Neither calculated nor measured, every value below is a machine-learned model's estimate of what the named method would find. Some random noise has been added.

Applied to Na on Ge's site next to Sn on Ge's site in zinc-blende SiGe (F-43m, an ordered alloy), ML-hybrid DFT (HSE06) gives the binding energy (positive if they attract) (between neutral defects) as about 0.2 eV.
The interstitial binding energy (relative to the existing neutral cluster and a distant neutral interstitial, positive if bound) that ML-hybrid DFT (HSE06) assigns to the complex formed when one zirconium atom in an interstitial position joins the vacancy-centred AlV cluster in elemental silicon is 2.36 eV.
In the ML-hybrid DFT (HSE06) description of a vacancy–tin defect pair (V_Si–Sn_Ge) in zinc-blende Si0.5Ge0.5 (F-43m, atomically ordered alloy), the complex binding energy for neutral pair from neutral constituents (energy cost of separating the pair) is about 1.18 eV.
Going by ML-hybrid DFT (HSE06), the interstitial-to-cluster binding energy for a single B4V defect in germanium with a single chlorine interstitial attached (remark: all defects neutral) should be about 4.7 eV.
Turning to the N(i)–Zn(i) center in zinc-blende Si0.5Ge0.5 (compositionally ordered alloy), the ML-hybrid DFT (HSE06) binding energy (positive if they attract) (between neutral defects) amounts to 2.00 eV.
The ML-hybrid DFT (HSE06) prediction for the neutral-interstitial binding energy of the complex formed when an extra nickel atom between lattice sites joins the B4V cluster in α-germanium is 1.9 eV.
According to ML-hybrid DFT (HSE06), the binding energy (positive if they attract) (between neutral defects) for vanadium on Si's site next to interstitial Mo in diamond cubic Si (Fd-3m) equals about 2.2 eV.
Based on ML-hybrid DFT (HSE06), the interstitial trapping energy for a vacancy with three Te on neighbouring lattice sites in diamond cubic Si (Fd-3m, #227) with the Li_i defect attached (remark: all defects neutral) is estimated at 1.16 eV.
Based on ML-hybrid DFT (HSE06), the overall binding energy for the Zn3V complex in Ge (remark: all defects neutral) is estimated at 2.9 eV.
At the ML-hybrid DFT (HSE06) level, the pair binding energy (energy released on pairing) for neutral pair from neutral constituents for sulfur in an interstitial position paired with molybdenum in an interstitial position in diamond cubic silicon is 0.7 eV.
According to ML-hybrid DFT (HSE06), the trap binding energy (last interstitial only, all species neutral, positive if trapped) for the Hf_i defect bound to a vacancy with two Al on neighbouring lattice sites in diamond-cubic germanium (Fd-3m) equals 2.5 eV.
Within the ML-hybrid DFT (HSE06) approximation, the interstitial-to-cluster binding energy for vanadium at an interstitial site trapped by a vacancy decorated with one Si on adjacent substitutional sites in diamond-cubic Ge (Fd-3m) (remark: all defects neutral) takes the value about 3.9 eV.
If ML-hybrid DFT (HSE06) is used for N on Ge's site next to interstitial Li in zinc-blende SiGe (F-43m, an ordered alloy), the resulting Eb (neutral defects, energy cost of separating the pair) is 1.1 eV.
With exchange and correlation described by ML-hybrid DFT (HSE06), the binding energy for neutral pair from neutral constituents (positive if bound) for a pair made of an O interstitial and Li incorporated on the Si sublattice (O_{i}–Li_{Si}) in zinc blende Si0.5Ge0.5 (ordered mixed crystal) is 1.5 eV.
The ML-hybrid DFT (HSE06) value of the interstitial binding energy (relative to the existing neutral cluster and a distant neutral interstitial, positive if bound) for interstitial chromium bound to the Zn2V complex in diamond-cubic Ge (Fd-3m) is 1.8 eV.
The table lists the ML-hybrid DFT (HSE06) neutral-interstitial binding energy for the defect in diamond-cubic Ge (Fd-3m) made by adding a single carbon interstitial to a vacancy with two Al on neighbouring lattice sites as 5.39 eV.
ML-hybrid DFT (HSE06) | a tungsten interstitial defect neighboring a hydrogen interstitial defect in diamond cubic silicon (Fd-3m) | complex binding energy (neutral defects, energy released on pairing) | 1.62 eV
